Estimated by a model fitted to DFT

formula	theory	remark	result
fcc Cu(110)/orthorhombic Si2N2O(110) interface	ML-r2SCAN+rVV10	this method failed a lab check: work of separation	work per unit area to separate the interface into two free surfaces 1.7 J/m2
hexagonal Ti(10-11)/rhombohedral BaSnF6(01-12) interface	ML-r2SCAN+rVV10	this method failed a lab check: work of separation	work per unit area to separate the interface into two free surfaces 3.54 J/m2
R-3m HgIn(10-14) on Immm Li2PdO2(001)	ML-r2SCAN+rVV10	this method failed a lab check: work of separation	work per unit area to separate the interface into two free surfaces 0.57 J/m2
antifluorite K2Te(110)/orthorhombic CsPbBr3(010) interface	ML-r2SCAN+rVV10	-	work per unit area to separate the interface into two free surfaces 0.57 J/m2
fcc Au(110)/orthorhombic LaRh(010) interface	ML-r2SCAN+rVV10	-	work per unit area to separate the interface into two free surfaces 2.86 J/m2
cubic Ir(111)/orthorhombic BaPdS2(110) interface	ML-r2SCAN+rVV10	this method failed a lab check: work of separation	work per unit area to separate the interface into two free surfaces 1.72 J/m2
tetragonal CuInSe2(101)/zircon-type HfSiO4(100) interface	ML-r2SCAN+rVV10	-	work per unit area to separate the interface into two free surfaces 0.37 J/m2
hexagonal Re(10-10)/orthorhombic BaPd(010) interface	ML-r2SCAN+rVV10	-	work per unit area to separate the interface into two free surfaces 2.16 J/m2
orthorhombic Zr3AlN(001)/cubic PbSe(100) interface	ML-r2SCAN+rVV10	this method failed a lab check: work of separation	work per unit area to separate the interface into two free surfaces 2 J/m2
hexagonal Hf5Ge3(10-10)/hexagonal WSe2(0001) interface	ML-r2SCAN+rVV10	this method failed a lab check: work of separation	work per unit area to separate the interface into two free surfaces 1.37 J/m2
Fm-3m DyH2(111) on R-3m RbHoS2(10-11)	ML-r2SCAN+rVV10	this method failed a lab check: work of separation	work per unit area to separate the interface into two free surfaces 0.76 J/m2
Cu(001) coating on YSi(111)	ML-r2SCAN+rVV10	this method has passed no lab check, and failed one on pairs that react	reversible work per unit area to separate the interface into two free surfaces 2.38 J/m2
P-6m2 TaN(11-20) on Fm-3m MgS(100)	ML-r2SCAN+rVV10	this method failed a lab check: work of separation	work per unit area to separate the interface into two free surfaces 1.38 J/m2
cubic LaH2(111)/orthorhombic Ag3PSe4(010) interface	ML-r2SCAN+rVV10	this method failed a lab check: work of separation	work per unit area to separate the interface into two free surfaces 1.94 J/m2
cubic CdF2(110)/orthorhombic Y3TaO7(100) interface	ML-r2SCAN+rVV10	-	work per unit area to separate the interface into two free surfaces 1.58 J/m2
K(110) coating on rutile-type TiO2(110)	ML-r2SCAN+rVV10	this method failed a lab check: a work of adhesion's change between two substrates	reversible work per unit area to separate the interface into two free surfaces 1.32 J/m2
tetragonal Sn(101)/hexagonal V2AlC(10-10) interface	ML-r2SCAN+rVV10	-	work per unit area to separate the interface into two free surfaces 1.82 J/m2
cubic YP(100)/Heusler Co2MnGe(100) interface	ML-r2SCAN+rVV10	-	work per unit area to separate the interface into two free surfaces 3.19 J/m2
Im-3m Mo(110) on I41/a BaMoO4(112)	ML-r2SCAN+rVV10	this method failed a lab check: work of separation	work per unit area to separate the interface into two free surfaces 1.27 J/m2
P63/mmc MnAs(10-10) on R-3m NaInSe2(10-14)	ML-r2SCAN+rVV10	this method failed a lab check: work of separation	work per unit area to separate the interface into two free surfaces 0.44 J/m2
D03 LaMg3(100)/cubic ScPt3(100) interface	ML-r2SCAN+rVV10	-	work per unit area to separate the interface into two free surfaces 3.65 J/m2
tetragonal Sr2Nb5O9(001)/orthorhombic BiInO3(110) interface	ML-r2SCAN+rVV10	this method failed a lab check: work of separation	work per unit area to separate the interface into two free surfaces 1.16 J/m2
cubic ZrRu(110)/cubic antiperovskite Ca3PN(100) interface	ML-r2SCAN+rVV10	this method failed a lab check: work of separation	work per unit area to separate the interface into two free surfaces 2.13 J/m2
P42/mnm TaO2(101) on P21/c MoO2(010)	ML-r2SCAN+rVV10	-	work per unit area to separate the interface into two free surfaces 2.28 J/m2
L12 HfIr3(111)/L12 Ni3Si(111) interface	ML-r2SCAN+rVV10	-	work per unit area to separate the interface into two free surfaces 4.66 J/m2
P4/nmm TaMoN(001) on P63/mmc Zr(0001)	ML-r2SCAN+rVV10	-	work per unit area to separate the interface into two free surfaces 3.3 J/m2
tetragonal Cr5B3(101)/tetragonal Ga2AsP(100) [zincblende (110)] interface	ML-r2SCAN+rVV10	this method failed a lab check: work of separation	work per unit area to separate the interface into two free surfaces 2.92 J/m2
hexagonal WC(10-11)/cubic LuPd(110) interface	ML-r2SCAN+rVV10	-	work per unit area to separate the interface into two free surfaces 3.18 J/m2
cubic TaIr3(110)/fluorite CaF2(110) interface	ML-r2SCAN+rVV10	this method failed a lab check: work of separation	work per unit area to separate the interface into two free surfaces 1.39 J/m2
trigonal La2O2S(0001)/trigonal TiS2(0001) interface	ML-r2SCAN+rVV10	-	work per unit area to separate the interface into two free surfaces 0.44 J/m2
hexagonal Ti(0001)/monoclinic Co2Al9(101) interface	ML-r2SCAN+rVV10	-	work per unit area to separate the interface into two free surfaces 3.9 J/m2
orthorhombic La3TaO7(100)/orthorhombic CaTiO3(010) interface	ML-r2SCAN+rVV10	-	work per unit area to separate the interface into two free surfaces 1.58 J/m2